Estimates, from a fitted model

For each compound: ML-estimated E_g [eV]; ML-estimated enthalpy of formation from the elements [eV atom⁻¹]; ML-estimated heat conductivity [W m⁻¹ K⁻¹]
Ba<sub>3</sub>AsN, 1.06 -0.99 1.02
LiBaVS<sub>4</sub>, 1.81 -1.49 1.28
Al<sub>2</sub>AsCuS<sub>2</sub>, 2.23 -0.86 3.97
Sr<sub>4</sub>Sm<sub>2</sub>AlP<sub>3</sub>O<sub>16</sub>, 6.72 -3.40 1.41
KLaV<sub>2</sub>O<sub>7</sub>, 3.04 -2.82 1.78
Ca<sub>2</sub>CdSeO<sub>6</sub>, 3.90 -2.13 2.17
BaSi2S5, 4.23 -1.37 1.50
PbLaO<sub>2</sub>I, 3.31 -2.35 1.32
Cs<sub>2</sub>WCl<sub>4.6</sub>O<sub>1.4</sub>, 1.41 -1.86 0.57
As<sub>0.4</sub>P<sub>0.6</sub>, 0.21 -0.03 12.3
Ce<sub>0.96</sub>Zr<sub>0.04</sub>O<sub>2</sub>, 3.23 -3.80 9.8
Al<sub>0.1</sub>In<sub>0.9</sub>N, 1.30 -0.22 26.2
Hf<sub>1.6</sub>H<sub>6.4</sub>N<sub>10</sub>, 3.85 -0.16 2.09
Al<sub>6</sub>S<sub>0.9</sub>Se<sub>0.1</sub>, 1.35 -0.27 20.7
Na<sub>0.7</sub>Ag<sub>0.3</sub>YHfS<sub>4</sub>, 2.07 -1.85 1.15
Mg<sub>1.06</sub>Te<sub>0.6</sub>O<sub>0.4</sub>, 2.71 -1.75 2.73
Y<sub>4</sub>Ge<sub>3</sub>Se<sub>6</sub>O<sub>6</sub>, 2.34 -2.18 2.17
Cs<sub>4</sub>Ni<sub>0.06</sub>Ru<sub>1.94</sub>Cl<sub>10</sub>O, 1.14 -1.55 0.52
Cu<sub>2</sub>CdSn<sub>0.6</sub>Ge<sub>0.4</sub>Se<sub>4</sub>, 1.01 -0.42 1.92
BaLa<sub>2</sub>Te<sub>4</sub>, 1.48 -1.85 0.91
Na<sub>3</sub>La<sub>3</sub>P<sub>2</sub>O<sub>11</sub>, 6.28 -3.17 2.09
EuZrTaO<sub>6</sub>, 3.67 -3.53 3.90
K<sub>2</sub>SbGaSe<sub>5</sub>, 1.87 -0.84 0.67
Mg<sub>2</sub>SiSe<sub>4</sub>, 3.02 -1.12 1.66
LiGa<sub>0.7</sub>In<sub>0.3</sub>Se<sub>2</sub>, 2.88 -1.02 2.90
Y<sub>0.95</sub>Eu<sub>0.05</sub>BiFe<sub>2</sub>O<sub>6</sub>, 1.88 -2.16 2.70
K<sub>3</sub>YSi<sub>3</sub>O<sub>9</sub>, 6.72 -3.10 2.05
RbB3P2S10, 3.45 -0.60 1.80
VBr<sub>0.06</sub>Cl<sub>2.94</sub>, 2.00 -1.50 1.71
Cs<sub>2</sub>SnI<sub>5.5</sub>Br<sub>0.5</sub> [#225], 1.25 -1.10 0.374
Li<sub>2.1</sub>Zn<sub>0.82</sub>Cd<sub>0.2</sub>Ge<sub>0.77</sub>Si<sub>0.2</sub>Se<sub>4</sub>, 2.19 -0.90 1.89
Au<sub>0.85</sub>Li<sub>0.15</sub>S, 1.17 -0.19 1.36